Surrogate-model predictions

When iodine replacing a nitrogen atom beside a carbon atom occupying a silicon site in β-Si3N4 is calculated with ML-HSE06, the equilibrium binding energy at mid-gap is 2.59 eV.
When a Cl atom occupying an O site paired with a V_O vacancy in A-La2O3 is calculated with estimated HSE06 (remark: shallow levels aren't counted), the ε(+2/+1) referenced to the valence band edge is 4.14 eV.
We ran surrogate HSE06 on Ge on C's site next to interstitial Cu in C (Fd-3m) and found that its binding energy for all-neutral constituents is 0.1 eV.
We ran ML-estimated r2SCAN on the +2 state of Co_int in α-Al2O3 and found that its migration barrier is 3.14 eV.
We ran ML-estimated HSE06 on Y on Zn's site next to a vacancy of Zn in zinc-blende ZnSe and found that its energy gain upon Y_Zn(+1) + v_Zn(-1) → Y_Zn–v_Zn(0) is 0.68 eV.
We ran ML-r2SCAN on interstitial ruthenium diffusion in HfO2 (P21/c) (monoclinic, charge +2) and found that its migration energy is 3.64 eV.
We ran ML-estimated HSE06 on Ga replacing C adjacent to a vanadium interstitial defect in beta-silicon carbide (remark: shallow levels aren't counted) and found that its (2+/+) charge transition level above the VBM is 1.16 eV.
We ran ML-predicted HSE06 on one Mg atom in place of a host Ga atom directly beside a single Ga atom replacing O in β-Ga2O3 (remark: shallow levels aren't counted) and found that its +4/+2 charge-state transition energy above the VBM is 2.12 eV.
We ran ML-HSE06 on the F_O-Cl_i complex in hafnon (HfSiO4) (remark: shallow levels aren't counted) and found that its +2/+1 ionization level above the VBM is 2.74 eV.
When one Pt atom in place of a host Si atom adjacent to Cu at an interstitial site in silicon is calculated with surrogate HSE06, the binding energy (positive if they attract) (between neutral defects) is 1.04 eV.
We ran ML-predicted HSE06 on interstitial Fe adjacent to P at a site normally held by Sn in rutile SnO2 (remark: shallow levels aren't counted) and found that its transition level above valence band (+3/+2) is 1.74 eV.
When an Y_Ge substitution beside substitutional Na on the Ge sublattice in α-quartz GeO2 is calculated with surrogate HSE06, the pair binding energy for a Fermi level at the host's own trapped hole's level is -0.97 eV.
When interstitial W diffusion in MoS2 (P63/mmc) (bulk 2H, charge +2) is calculated with ML-predicted r2SCAN, the kinetic barrier to long-range diffusion is 1.25 eV.
When As at a site normally held by O immediately neighbouring the F_O substitutional defect in alpha-quartz SiO2 is calculated with ML-estimated HSE06 (remark: shallow levels aren't counted), the depth of the +3/+2 level below the CBM is 7.52 eV.
When P on interstitial sites in charge state +5 in GaN (wurtzite) is calculated with estimated HSE06, the migration enthalpy is 2.45 eV.
We ran ML-predicted HSE06 on a complex of a Lu_Ga substitution and Mg substituting for Zn in crystalline InGaZnO4, with Ga and Zn ordered in rows and found that its binding energy (positive if they attract) (Lu_Ga(+1) + Mg_Zn(0) → Lu_Ga–Mg_Zn(+1)) is 0.02 eV.
We ran surrogate HSE06 on the B_Be-Si_Be pair in wurtzite BeO (remark: shallow levels aren't counted) and found that its ε(+3/+1) measured down from the conduction band edge is 4.26 eV.
We ran estimated HSE06 on one H atom in an interstitial position directly beside a single O interstitial in ZnTe (F-43m) and found that its binding energy for E_F pinned at the conduction band's bottom is 0.26 eV.
When Be substituting for Zr directly beside C at a site normally held by O in monoclinic ZrO2 is calculated with ML-estimated HSE06, the binding energy (positive if they attract) (between neutral defects) is 6.09 eV.
When the first-neighbour pair formed by the B-on-Mg substitution and Fe substituting for Mg in B1 MgO is calculated with ML-predicted HSE06 (remark: shallow levels aren't counted), the transition level for +3/+2 relative to the VBM is 0.48 eV.
We ran ML-HSE06 on Sn at a site normally held by Y immediately neighbouring the Zr-on-Y substitution in cubic Y2O3 (Ia-3) and found that its binding energy associated with Sn_Y(-1) + Zr_Y(+1) → Sn_Y–Zr_Y(0) is 0.43 eV.
We ran ML-HSE06 on interstitial H paired with an extra, interstitial Mn atom in fluorite CaF2 and found that its binding energy (positive if they attract) (Fermi level at mid-gap) is 0.11 eV.
When B at a Si site next to substitutional Zn on the Zr sublattice in zircon-type ZrSiO4 is calculated with estimated HSE06 (remark: shallow levels aren't counted), the location of ε(+1/0) above the valence band edge is 0.49 eV.
We ran ML-HSE06 on a nearest-neighbor pair of interstitial O and a La_In substitution in bixbyite In2O3 (remark: shallow levels aren't counted) and found that its ε(+1/0) − E_V is 1.01 eV.
We ran estimated HSE06 on B on Zn's site next to a vacancy of Zn in wurtzite ZnO (P63mc) and found that its binding energy (positive if they attract) (between neutral defects) is 2.88 eV.
When substitutional Br on the N sublattice diffusing with a N vacancy in the +1 charge state in AlN (P63mc) (wurtzite) is calculated with ML-r2SCAN, the hopping barrier for long-range diffusion is 4.97 eV.
We ran ML-HSE06 on the Cl-on-As substitution adjacent to an extra F atom between lattice sites in In0.5Ga0.5As, with In and Ga in alternate (001) planes (the real alloy is mostly random) and found that its binding energy at E_F = mid-gap is 1.06 eV.
We ran estimated HSE06 on carbon on the nitrogen site next to a lutetium atom occupying a boron site in cubic BN (remark: shallow levels aren't counted) and found that its 0/-1 thermodynamic level (from VBM) is 2.16 eV.
We ran ML-predicted HSE06 on the 1NN complex of Ga at a site normally held by O with Mo on the Sc sublattice in cubic Sc2O3 (Ia-3) and found that its fixed-charge binding energy (q = +2) is 1.22 eV.
When the nearest-neighbour configuration of Mo on the La sublattice and one P atom in place of a host Al atom in rhombohedral LaAlO3 is calculated with ML-predicted HSE06, the binding energy evaluated at mid-gap is 0.05 eV.
When a nearest-neighbor pair of a Ni interstitial and Sr substituting for Cu in Cu2O (Pn-3m) is calculated with surrogate HSE06 (remark: shallow levels aren't counted), the (+2/+1) level measured from the valence band maximum is 0.24 eV.
We ran estimated HSE06 on an iron atom occupying a gallium site paired with sulfur replacing an arsenic atom in zinc-blende GaAs and found that its binding energy of the complex formed via Fe_Ga(0) + S_As(+1) → Fe_Ga–S_As(+1) is 0.23 eV.